Surrogate-model predictions

Calculations on monoclinic MoO₂(010) on top of cubic Fe(110) with ML-r2SCAN+rVV10 yield a work of separation (WoS) of 2.66 J/m^2.

With ML-r2SCAN+rVV10, we obtain for Fm-3m TiN(100) on R-3m Bi2Se3(0001) (remark: this method failed a lab check: work of separation) a work of separation (WoS) of 0.65 J/m^2.

With ML-r2SCAN+rVV10, we obtain for tetragonal InBi(001) on top of cubic ZrN(100) a work of separation (WoS) of 1.03 J/m^2.

With ML-r2SCAN+rVV10, we obtain for tetragonal YSi₂(001) on top of tetragonal InGaSb₂(001) [zincblende (100)] (remark: this method failed a lab check: work of separation) a work of separation (WoS) of 0.94 J/m^2.

Calculations on trigonal TiTe₂(0001) on top of orthorhombic CuSe₂(001) with ML-r2SCAN+rVV10 yield a work of separation (WoS) of 0.3 J/m^2.

With ML-r2SCAN+rVV10, we obtain for cubic HfN(100) on top of monoclinic BiScO₃(010) (remark: this method failed a lab check: work of separation) a work of separation (WoS) of 2.99 J/m^2.

Calculations on I4/mcm W5Si3(110) on Pm-3m TbZn(110) with ML-r2SCAN+rVV10 yield a work of separation (WoS) of 3.29 J/m^2.

With ML-r2SCAN+rVV10, we obtain for orthorhombic ZrPtGe(001) on top of orthorhombic HfSi(001) a work of separation (WoS) of 3.34 J/m^2.

Calculations on cubic CoAl(110) on top of CsCl-type TiRe(110) with ML-r2SCAN+rVV10 yield a work of separation (WoS) of 4.93 J/m^2.

Calculations on cubic Ca(111) on top of orthorhombic ScAlN₂(100) [wurtzite (11-20)] with ML-r2SCAN+rVV10 (remark: this method failed a lab check: work of separation) yield a work of separation (WoS) of 1.73 J/m^2.

Calculations on β-BeO₂H₂(001) on top of rhombohedral RbLuO₂(101̄4) with ML-r2SCAN+rVV10 yield a work of separation (WoS) of 0.65 J/m^2.

Calculations on P63/mmc Be(0001) on Cccm SrGa2Te4(010) with ML-r2SCAN+rVV10 (remark: this method failed a lab check: work of separation) yield a work of separation (WoS) of 0.49 J/m^2.